None of the values below was calculated or measured; each is a machine-learned estimate of what the named method would yield. Some random noise has been added.

Modelling an extra Li atom between lattice sites at the interface of SiGe3(001) with an overlayer of a-ZrO1.71N0.19 (remark: an idealized interface; a learned potential made the glass) with ML-estimated DFT (r2SCAN), one finds that the segregation energy (minimum dopant energy over interface sites minus its energy within the semiconductor) is about -1.98 eV.
The ML-estimated hybrid DFT (HSE06) result for the binding energy (positive if they attract) (between neutral defects) of a Ga_{Si}-Na_{Si} pair in zinc blende Si0.5Ge0.5 (F-43m, #216, chemically ordered alloy) is 0.66 eV.
[ML-estimated hybrid DFT (HSE06)] The E_bind (neutral pair from neutral constituents, energy cost of separating the pair) for the Cr-Cl pair (Cr_Ge–Cl_i) in diamond-cubic Ge (No. 227) is 1.1 eV.
Method: ML-estimated DFT (r2SCAN); property: segregation energy (negative when the best interface site is more stable than a site inside the semiconductor); structure: B on the Si sublattice sitting between the a-In0.8Nb0.2O1.7 film and the silicon(100) surface (remark: an idealized interface; a learned potential made the glass); value: -0.47 eV.
If ML-estimated DFT (r2SCAN) is used for Al substituting for Si located at the SiGe(100)/a-Nb0.9Ti0.1O2.45 boundary (remark: an idealized interface; a learned potential made the glass), the resulting segregation energy (final minus initial energy as the dopant leaves the semiconductor interior for the best interface site) is about -1.65 eV.
